Output of a DFT surrogate for possibly hypothetical materials.

According to ML-DD-r²SCANH with spin-orbit coupling, Ag2MgSiSe3S (Cm) has an offset of the lowest direct gap above the band gap computed with DD-r²SCANH of 0.026 eV. At the ML-DFT (r2SCAN) level, InCu6Zn2 (C2/m) shows a volume-specific absorption cross-section σ_abs/V of a small sphere in H₂O (400–700 nm) of 22.1 μm²/μm³.